Estimates, from a fitted model

# ML-estimated thermal conductivity κ [W/(m K)]; ML-estimated bulk modulus [GPa]
iron antimonide (Fe<sub>11</sub>Sb<sub>8</sub>) 4.8 71
NaH2ClO 1.8 22.6
manganese iron phosphide (Mn<sub>3</sub>Fe<sub>5</sub>P<sub>3</sub>) 4.3 156
barium hafnium phosphide (BaHf<sub>4</sub>P<sub>2</sub>) 7.0 98
SrLiPO<sub>4</sub> 2.2 73
CuVO2 5.0 154
As8Sr3S15 1.1 26.8
barium manganese germanide (Ba<sub>6</sub>MnGe<sub>4</sub>) 0.76 31.3